Output of a DFT surrogate for known or invented materials (not calculations).

According to ML-r²SCAN, Fe5AlB2 (I4/mcm, no. 140) has an elastic constant (C13) of 133 GPa.

At the ML-r²SCAN level, ordered BaPt3In0.5Ga0.5 (R-3m, no. 166) shows an elastic constant (C13) of 75 GPa.